PbTiO3/KNbO3 on NaNbO3(001); an ML model of a dielectric-dependent hybrid + SOC (remark: this method failed a lab check); ΔE_c (KNbO3 relative to PbTiO3) -0.6 eV
AgNbO3/K0.5Ag0.5TaO3 on PbZr0.5Hf0.5O3(001); an ML model of a dielectric-dependent hybrid + SOC (remark: this method failed a lab check); ΔE_c (K0.5Ag0.5TaO3 relative to AgNbO3) 0.7 eV
BaxPb1−xTiO3 (x = 0.5)/BiAlxGa1−xO3 (x = 0.75) heterojunction on Ba0.5Sr0.5TiO3(001); an ML model of a dielectric-dependent hybrid + SOC (remark: this method failed a lab check); ΔE_c (BiAl0.75Ga0.25O3 relative to Ba0.5Pb0.5TiO3) 0.1 eV
SrxCa1−xZrO3 (x = 0.5)/KxNa1−xTaO3 (x = 0.5) heterojunction on LaGa0.25Sc0.75O3(001); an ML model of a dielectric-dependent hybrid + SOC (remark: this method failed a lab check); ΔE_c (K0.5Na0.5TaO3 relative to Sr0.5Ca0.5ZrO3) -1.8 eV
β-(AlxGa1−x)2O3 (x = 0.75)/β-AlxIn1−xGaO3 (x = 0.75) heterojunction on β-AlIn0.25Ga0.75O3(001); an ML model of a dielectric-dependent hybrid + SOC (remark: this method failed a lab check); ΔE_c (β-Al0.75In0.25GaO3 relative to β-Al1.5Ga0.5O3) -0.9 eV
BaTixGe1−xO3 (x = 0.5)/PbTiO3 heterojunction on NdGaO3(001); an ML model of a dielectric-dependent hybrid + SOC (remark: this method failed a lab check); ΔE_c (PbTiO3 relative to BaTi0.5Ge0.5O3) -1.0 eV
SrZrO3/LaxBi1−xInO3 (x = 0.5) heterojunction on Sr0.5Pb0.5Zr0.5Sn0.5O3(001); an ML model of a dielectric-dependent hybrid + SOC (remark: this method failed a lab check); ΔE_c (La0.5Bi0.5InO3 relative to SrZrO3) -0.8 eV
SrZrO3/YScO3 heterojunction on LaScO3(001); an ML model of a dielectric-dependent hybrid + SOC (remark: this method failed a lab check); ΔE_c (YScO3 relative to SrZrO3) 1.1 eV
β-Ga2O3/β-(AlxIn1−x)2O3 (x = 0.75) heterojunction on β-Al0.25Ga1.75O3(010); an ML model of a dielectric-dependent hybrid + SOC (remark: this method failed a lab check); ΔE_c (β-Al1.5In0.5O3 relative to β-Ga2O3) 0.8 eV
SrHfxTi1−xO3 (x = 0.5)/CaHfO3 heterojunction on NdScO3(001); an ML model of a dielectric-dependent hybrid + SOC (remark: this method failed a lab check); ΔE_c (CaHfO3 relative to SrHf0.5Ti0.5O3) 1.7 eV
K0.5Ag0.5TaO3/PbZr0.25Ge0.75O3 on PrScO3(001); an ML model of a dielectric-dependent hybrid + SOC (remark: this method failed a lab check); ΔE_c (PbZr0.25Ge0.75O3 relative to K0.5Ag0.5TaO3) 0.0 eV
β-In0.5Ga1.5O3/β-Al1.5Ga0.5O3 on β-AlGaO3(010); an ML model of a dielectric-dependent hybrid + SOC (remark: this method failed a lab check); ΔE_c (β-Al1.5Ga0.5O3 relative to β-In0.5Ga1.5O3) 2.1 eV
SrTiO3/AgTaO3 on BaZr0.25Ge0.75O3(001); an ML model of a dielectric-dependent hybrid + SOC (remark: this method failed a lab check); ΔE_c (AgTaO3 relative to SrTiO3) 0.1 eV
SrGeO3/YInxLu1−xO3 (x = 0.5) heterojunction on SrZrO3(001); an ML model of a dielectric-dependent hybrid + SOC (remark: this method failed a lab check); ΔE_c (YIn0.5Lu0.5O3 relative to SrGeO3) 3.5 eV
β-(AlxGa1−x)2O3 (x = 0.25)/β-AlxIn1−xGaO3 (x = 0.75) heterojunction on β-Al0.25In0.5Ga1.25O3(010); an ML model of a dielectric-dependent hybrid + SOC (remark: this method failed a lab check); ΔE_c (β-Al0.75In0.25GaO3 relative to β-Al0.5Ga1.5O3) 0.1 eV
YGaxSc1−xO3 (x = 0.75)/LaAlxGa1−xO3 (x = 0.75) heterojunction on YGa0.75Sc0.25O3(001); an ML model of a dielectric-dependent hybrid + SOC (remark: this method failed a lab check); ΔE_c (LaAl0.75Ga0.25O3 relative to YGa0.75Sc0.25O3) -0.7 eV